At the ML-r²SCAN level, CoZn2Al (space group P63/mmc) shows a permittivity at 633 nm (ε2) of 18. According to ML-r²SCAN, GeRuIrO₆ (space group P4₂nm, no. 102) has a distance to the next conduction band of its spin of 0.0 eV.